Compound & Symmetry & System & Method & E_f [eV] \\
\hline
AlGe3Cr8O16 & P-4m2 & neutral O vacancy defect (v(O)), in the oxygen-rich limit & ML-DFT-r2SCAN & 4.49 \\
Al2Fe2Si3 (aluminum iron silicide) & Cmcm & neutral Fe vacancy defect (v(Fe)), in the iron-rich limit & ML-DFT-r2SCAN & 1.82 \\
NaNbOCl4 & C2 & neutral O vacancy defect (v(O)), in the oxygen-rich limit & ML-r2SCANh & 5.26 \\
C7H6N2O3 & P21/c & neutral H vacancy defect (v(H)), in the hydrogen-rich limit & ML-r2SCAN+rVV10 & 1.91 \\
Sr3V2O8 & R-3 & neutral O vacancy, O-rich & ML-DFT-r2SCAN & 5.40 \\
AgBeGaTe3 (silver beryllium gallium telluride) & P212121 & neutral Te vacancy defect (v(Te)), in the tellurium-rich limit & ML-r2SCAN+rVV10 & 2.12 \\
CsLaY2F10 (cesium lanthanum yttrium fluoride) & I4/mmm & neutral La vacancy defect (v(La)), in the lanthanum-rich limit & ML-r2SCAN+rVV10 & 16.49 \\
CoP2Pt10Rh & P-1 & neutral P vacancy defect (v(P)), in the phosphorus-rich limit & ML-DFT-r2SCAN & 2.56 \\